ML-r²SCAN, against HSE06's band edges predicts that a Br interstitial in LiMnSe₂ [Pnnm, #58] has an ionisation energy of the defect's deepest level with respect to the closer band edge of 0.355 eV. ML-r2SCAN gives Co₂IrPtRhTc₅Zr [Pm, #6] a ΔH_f (incl. SOC) of -0.18 eV atom⁻¹.